# A fitted model's guesses for real and hypothetical materials (not simulated directly)

ML-r²SCAN, quasi-harmonic to first order gives trigonal BeTiTe<sub>2</sub> (P-3m1, No. 164) a direction-averaged linear expansion coefficient α<sub>L</sub>(300 K) computed with the r2SCAN functional of 14.6 ppm/°C.
an ML model of the study of adsorption in HSE06+D4 (starting from r²SCAN's structures) predicts that the (01-14) surface of La5Zn2Bi3Sb2 (P-3m1) has a ΔE<sub>ads</sub> of H (HSE06-D4) of -0.68 eV.
ML-r2SCAN meta-GGA predicts that an amorphous SiO<sub>2</sub>/HfO<sub>2</sub> stack with an oxide layer whose cations are 50% gallium and 50% germanium (remark: a learned potential made the glass; this method failed a lab check; the HfO2 is largely crystalline) has a ΔV<sub>th</sub> of 0.069 V.
an ML model of a dielectric-dependent hybrid+SOC gives the β-(Al<sub>x</sub>Ga<sub>1−x</sub>)<sub>2</sub>O<sub>3</sub> (x = 0.625)/β-Al<sub>1.25</sub>In<sub>0.25</sub>Ga<sub>0.5</sub>O<sub>3</sub> heterojunction grown on β-Al<sub>0.25</sub>Ga<sub>1.75</sub>O<sub>3</sub>(001) (remark: this method failed a lab check) an electron barrier from β-Al<sub>1.25</sub>Ga<sub>0.75</sub>O<sub>3</sub> into β-Al<sub>1.25</sub>In<sub>0.25</sub>Ga<sub>0.5</sub>O<sub>3</sub> of -0.46 eV.
ML-r²SCAN+D3 predicts that a-Ge<sub>0.12</sub>Si<sub>0.21</sub>Te<sub>0.06</sub>Se<sub>0.29</sub>S<sub>0.32</sub> (remark: a learned potential made the glass) has an energy of formation per atom of -0.38 eV atom⁻¹.
ML-HSE06 hybrid DFT predicts that BaSrCa10Sb8 (C2/m) has an estimated E<sub>gap</sub> of 1.29 eV.
ML-r2SCAN meta-GGA gives hexagonal Dy<sub>3</sub>Mg<sub>3</sub>CuGe<sub>2</sub> (P-62m, No. 189) a formation energy from the elements of -0.62 eV atom⁻¹.
ML-r2SCAN meta-GGA gives monoclinic Ca<sub>2</sub>AlGeAs (P2<sub>1</sub>/m, No. 11) a bulk modulus K of 43.8 GPa.
ML-PBEsol+U predicts that Mn3V2O8 (Cmce) has a static k value of 13.2.
ML-r²SCAN+rVV10 with HSE06 band edges predicts that LaAlO<sub>3</sub>(01-12) (R-3c) contacted by Ni<sub>3</sub>Sn<sub>4</sub>(20-1) (C2/m) (remark: this method failed a lab check) has a φ<sub>Bn</sub> of 2.35 eV.
ML-PBEsol+SOC predicts that monoclinic As<sub>3</sub>Se<sub>4</sub> (C2/m, No. 12) has an intrinsic resistivity at 300 K of 85 micro-ohm cm.
ML-r²SCAN+rVV10 predicts that the (001) surface of Sr2In2Ag4Ir5 (I4/mmm) has a work function φ of 3.69 eV.
ML-r²SCAN with HSE06 band edges gives interstitial O in Sr3V2O8 (R-3m) (in the growth that favours it most) (remark: further charges may be stable) a midgap formation energy of 2.14 eV.
ML-r²SCAN with HSE06's shift predicts that amorphous Si69Ni31 oxide (remark: a learned potential made the glass; this method failed a lab check) has an estimated Tauc gap energy E<sub>T</sub> of 5.20 eV.
ML-r²SCAN+rVV10 with HSE06 band edges gives AlGaN<sub>2</sub>(100) (Pmc2<sub>1</sub>) [wurtzite (11-20)] contacted by YbIn(110) (Pm-3m) (remark: this method failed a lab check) a φ<sub>Bn</sub> of 2.03 eV.
ML-DFT (PBEsol) gives rhombohedral Mg<sub>8</sub>V<sub>5</sub>Re<sub>5</sub>W<sub>6</sub> (R-3m, No. 166) a G of 65 GPa.